Estimated by a model fitted to DFT

| Formula | Theory | Remark | Ideal work of separation [J/m^2] |
|---|---|---|---|
| Pd4S(001) (P-421c)/CaTe(100) (Fm-3m) stack | estimated r2SCAN+rVV10 | this method failed a lab check: work of separation | 1.55 |
| Cmmm Nb5B6(010) on P42/mnm SnO2(110) | estimated r2SCAN+rVV10 | this method failed a lab check: work of separation | 3.42 |
| Pt(111) on TiB(101) (FeB structure) | estimated r2SCAN+rVV10 | this method has passed no lab check, and failed one on pairs that react | 4.55 |
| V3S(100) (I-42m)/HfN(100) (Fm-3m) stack | estimated r2SCAN+rVV10 | - | 3.47 |
| BaAu2O4(100) (I41/a)/B6As(01-12) (R-3m) stack | estimated r2SCAN+rVV10 | - | 3.63 |
| Hf5Si3(10-10) (P63/mcm)/TbAs(100) (Fm-3m) stack | estimated r2SCAN+rVV10 | - | 2.36 |
| Na(110) on Ga2O3(11−20) (corundum structure) | estimated r2SCAN+rVV10 | this method failed a lab check: a work of adhesion's change between two substrates | 1.3 |
| TiRe(110) (Pm-3m)/CuSbS2(001) (Pnma) stack | estimated r2SCAN+rVV10 | this method failed a lab check: work of separation | 3.1 |
| YGa2(10-11) (P6/mmm)/CuS2(110) (Pa-3) stack | estimated r2SCAN+rVV10 | - | 2.48 |
| Rh(001) in contact with SnO2(101) | estimated r2SCAN+rVV10 | this method failed a lab check: a work of adhesion's change between two substrates | 2.36 |
| Cmce BaB2Se6(001) on Fd-3m La2Zr2O7(110) | estimated r2SCAN+rVV10 | - | 0.32 |
| Fm-3m GeTe(110) on F-43m ZnS(110) | estimated r2SCAN+rVV10 | - | 0.3 |
| ZrGe2(010) (Cmcm)/Cs2S3(010) (Cmc21) stack | estimated r2SCAN+rVV10 | this method failed a lab check: work of separation | 0.74 |
| P-3m1 Ti2O(0001) on R-3m MoB2(10-14) | estimated r2SCAN+rVV10 | - | 5.62 |
| Hf5Al3N(0001) (P63/mcm)/Hf2S(10-10) (P63/mmc) stack | estimated r2SCAN+rVV10 | - | 2.89 |
| Ni3Sn4(001) (C2/m)/AcOCl(001) (P4/nmm) stack | estimated r2SCAN+rVV10 | this method failed a lab check: work of separation | 0.42 |
| WP2(010) (Cmc21)/RbN3(101) (I4/mcm) stack | estimated r2SCAN+rVV10 | this method failed a lab check: work of separation | 0.55 |
| NiAs(10-11) (P63/mmc)/K2PtCl6(111) (Fm-3m) stack | estimated r2SCAN+rVV10 | this method failed a lab check: work of separation | 0.9 |
| LiC(011) (Immm)/Te3SeO8(001) (P-1) stack | estimated r2SCAN+rVV10 | - | 0.43 |
| V3B2(100) (P4/mbm)/FeRh(110) (Pm-3m) stack | estimated r2SCAN+rVV10 | - | 4.8 |
| HfO2(011) (Pbca)/KAgO(101) (I4/mmm) stack | estimated r2SCAN+rVV10 | - | 1.3 |
| Pt2B(10-10) (P63/mmc)/YAg(111) (Pm-3m) stack | estimated r2SCAN+rVV10 | - | 3.39 |
| Pm-3m YAg(110) on P42/mnm MgH2(100) | estimated r2SCAN+rVV10 | this method failed a lab check: work of separation | 1.31 |
| Sb(0001) (R-3m)/Sr4P2O(101) (I4/mmm) stack | estimated r2SCAN+rVV10 | this method failed a lab check: work of separation | 0.55 |
| Al(001) in contact with TiAl-terminated Ti3AlN(111) | estimated r2SCAN+rVV10 | this method has passed no lab check, and failed one on pairs that react | 3.24 |
| ZrSi(010) (Cmcm)/Bi4Si3O12(100) (I-43d) stack | estimated r2SCAN+rVV10 | this method failed a lab check: work of separation | 1.22 |
| Sb2Te(0001) (P-3m1)/NbSb2(001) (C2/m) stack | estimated r2SCAN+rVV10 | - | 1.49 |
| Fm-3m ScB12(100) on Fd-3m C(100) | estimated r2SCAN+rVV10 | this method failed a lab check: work of separation | 5.53 |
| P-31c Ti3O(10-10) on I41/amd NbBO4(110) | estimated r2SCAN+rVV10 | this method failed a lab check: work of separation | 2.76 |
| YH2(111) (Fm-3m)/ZrSi2(001) (Cmcm) stack | estimated r2SCAN+rVV10 | - | 1.84 |
| YPt2(110) (Fd-3m)/CaTiO3(100) (Pnma) stack | estimated r2SCAN+rVV10 | this method failed a lab check: work of separation | 1.89 |
| Sr3Ti2O7(001) (I4/mmm)/LaCuOSe(102) (P4/nmm) stack | estimated r2SCAN+rVV10 | - | 1.02 |